formula & theory & remark & electron tunneling barrier [eV] \\
\hline
a-La0.8Hf0.2O1.37N0.15 deposited on GaN & ML-r2SCAN with hybrid band edges & a learned potential made the glass; this method failed a lab check & 1.49 \\
a-Er0.6Hf0.4O2.3 deposited on 4H-SiC & ML-r2SCAN with hybrid band edges & a learned potential made the glass; this method failed a lab check; 4f levels left out & 0.64 \\
a-Ga0.7Si0.3O1.65 deposited on GaN & ML-r2SCAN with hybrid band edges & a learned potential made the glass; this method failed a lab check & 1.34 \\
a-Zr0.9La0.1O1.95 deposited on GaN & ML-r2SCAN with hybrid band edges & a learned potential made the glass; this method failed a lab check & 1.39 \\
a-NbO1.82N0.45 deposited on 4H-SiC & ML-r2SCAN with hybrid band edges & a learned potential made the glass; this method failed a lab check & -0.60 \\
amorphous Ga0.9Al0.1O1.09N0.27 on 4H-SiC & ML-r2SCAN with hybrid band edges & a learned potential made the glass; this method failed a lab check & -1.07 \\
a-Y0.9Sc0.1O1.5 deposited on Si & ML-r2SCAN with hybrid band edges & a learned potential made the glass; this method failed a lab check & 1.64 \\
a-Tm0.9Y0.1O1.5 deposited on InSb & ML-r2SCAN with hybrid band edges & a learned potential made the glass; this method failed a lab check; 4f levels left out & 3.03 \\